Estimated by a model fitted to DFT

surrogate hybrid DFT (HSE06) predicts that the (Nb_Al–V_N) defect complex in AlN has a pairing energy for neutral defects (isolated defects minus complex) of 2.6 eV.